Estimated by a model fitted to DFT

Task: estimate the surrogate r²SCAN+rVV10 result for cubic Mo3Si(110) on a monoclinic HfS3(001) substrate (remark: this method failed a lab check: work of separation).
Answer: work of separation 2.93 J/m²

Q: What does surrogate r²SCAN+rVV10 give for hexagonal Tm(0001) on a hexagonal LaZn5(10-10) substrate?
A: The work of separation is 2.78 J/m².

Task: estimate the surrogate r²SCAN+rVV10 result for tetragonal V3B2(201) on a tetragonal Zr3Te(110) substrate.
Answer: work of separation 4.27 J/m²

Q: What does surrogate r²SCAN+rVV10 give for body-centered tetragonal In(101) on an orthorhombic CsCuO(010) substrate (remark: this method failed a lab check: work of separation)?
A: The work of separation is 0.35 J/m².

Task: estimate the surrogate r²SCAN+rVV10 result for I4/mcm Nb5Si3(100) on P21/c TaON(100) (remark: this method failed a lab check: work of separation).
Answer: work of separation 2.26 J/m²

Q: What does surrogate r²SCAN+rVV10 give for Au(111) on SrMoO4(112) (scheelite structure) (remark: this method failed a lab check: a work of adhesion's change between two substrates)?
A: The work of separation is 0.53 J/m².

Q: What does surrogate r²SCAN+rVV10 give for tetragonal Sn(110) on a tetragonal LuPO4(100) substrate (remark: this method failed a lab check: work of separation)?
A: The work of separation is 0.44 J/m².

Task: estimate the surrogate r²SCAN+rVV10 result for cubic VH2(111) on a rock-salt HoAs(100) substrate.
Answer: work of separation 1.29 J/m²

Task: estimate the surrogate r²SCAN+rVV10 result for the Sr(001)–LiNbO3(11−20) interface (remark: this method failed a lab check: a work of adhesion's change between two substrates).
Answer: work of separation 1.48 J/m²

Task: estimate the surrogate r²SCAN+rVV10 result for tetragonal PbClF(001) on a rhombohedral RbLuS2(0001) substrate.
Answer: work of separation 0.21 J/m²

Task: estimate the surrogate r²SCAN+rVV10 result for P63/mmc Pt2B(0001) on P6/mmm HfB2(11-20).
Answer: work of separation 4.43 J/m²

Task: estimate the surrogate r²SCAN+rVV10 result for the Sr(001)–Si-ended CoSi(111) interface (remark: this method has passed no lab check, and failed one on pairs that react).
Answer: work of separation 2.28 J/m²

Q: What does surrogate r²SCAN+rVV10 give for I41md TaAs(101) on P6/mmm YCu5(11-21)?
A: The work of separation is 2.84 J/m².

Q: What does surrogate r²SCAN+rVV10 give for hexagonal NbSi2(10-10) on an ε-Cu15Si4(110) substrate?
A: The work of separation is 3.68 J/m².

Task: estimate the surrogate r²SCAN+rVV10 result for orthorhombic BaPd(111) on a tetragonal Ni2B(101) substrate.
Answer: work of separation 2.34 J/m²

Task: estimate the surrogate r²SCAN+rVV10 result for cubic TmAu(100) on a tetragonal ZrO2(001) substrate (remark: this method failed a lab check: work of separation).
Answer: work of separation 2.42 J/m²